{"formula": "Ni2Ga3 on Si(001), with segregated P", "xc": "ML-r2SCAN with HSE06 band edges", "remark": "this method failed a lab check", "electron barrier height [eV]": 0.4}
{"formula": "Sc/3C-SiC(110) Schottky junction", "xc": "ML-r2SCAN with HSE06 band edges", "remark": "this method failed a lab check", "electron barrier height [eV]": 0.5}
{"formula": "Zr2Ag on AlAs(110)", "xc": "ML-r2SCAN with HSE06 band edges", "remark": "this method failed a lab check", "electron barrier height [eV]": 0.6}
{"formula": "TaNi2Ga/c-BN(001) Schottky junction", "xc": "ML-r2SCAN with HSE06 band edges", "remark": "this method failed a lab check", "electron barrier height [eV]": 3.1}
{"formula": "Y/AlN(000-1) Schottky junction", "xc": "ML-r2SCAN with HSE06 band edges", "remark": "this method failed a lab check", "electron barrier height [eV]": 2.0}
{"formula": "Ti5Sn3 on GaSb(001)", "xc": "ML-r2SCAN with HSE06 band edges", "remark": "this method failed a lab check", "electron barrier height [eV]": 0.4}
{"formula": "ScN on GaAs(001)", "xc": "ML-r2SCAN with HSE06 band edges", "remark": "this method failed a lab check", "electron barrier height [eV]": 0.7}
{"formula": "Y3Au2/ZnO(0001) Schottky junction", "xc": "ML-r2SCAN with HSE06 band edges", "remark": "this method failed a lab check", "electron barrier height [eV]": -0.3}
{"formula": "NbO/ZnO(0001) Schottky junction", "xc": "ML-r2SCAN with HSE06 band edges", "remark": "this method failed a lab check", "electron barrier height [eV]": -0.5}
{"formula": "VSi2/β-Ga2O3(100) Schottky junction", "xc": "ML-r2SCAN with HSE06 band edges", "remark": "this method failed a lab check", "electron barrier height [eV]": 0.3}
{"formula": "Yb on O-terminated diamond(001)", "xc": "ML-r2SCAN with HSE06 band edges", "remark": "this method failed a lab check", "electron barrier height [eV]": 4.2}
{"formula": "SnP3/6H-SiC(000-1) Schottky junction", "xc": "ML-r2SCAN with HSE06 band edges", "remark": "this method failed a lab check", "electron barrier height [eV]": 0.6}
{"formula": "MoNi4/InP(110) Schottky junction", "xc": "ML-r2SCAN with HSE06 band edges", "remark": "this method failed a lab check", "electron barrier height [eV]": 0.3}
{"formula": "MoNi4 on O-terminated diamond(110)", "xc": "ML-r2SCAN with HSE06 band edges", "remark": "this method failed a lab check", "electron barrier height [eV]": 3.7}
{"formula": "Ni2P/AlSb(001) Schottky junction", "xc": "ML-r2SCAN with HSE06 band edges", "remark": "this method failed a lab check", "electron barrier height [eV]": 1.0}
{"formula": "Tm on AlN(000-1)", "xc": "ML-r2SCAN with HSE06 band edges", "remark": "this method failed a lab check; 4f levels left out", "electron barrier height [eV]": 1.9}